Approximate values from a learned model.

ML-DFT (r2SCAN) run on Li2CuZrO4 (C2/c) finished: K0 = 107 GPa
ML-DFT (r2SCAN) run on Ta2Pt9Cu (Ibam) finished: K0 = 262 GPa